1. tetragonal CuInS<sub>2</sub> (110) covered by monoclinic Pb<sub>2</sub>O<sub>3</sub> (100): ML-r2SCAN+rVV10 with HSE06 band edges valence offset (film less substrate) -0.94 eV
2. tetragonal LaOCl (001) covered by hexagonal LaSeF (0001): ML-r2SCAN+rVV10 with HSE06 band edges valence offset (film less substrate) 2.84 eV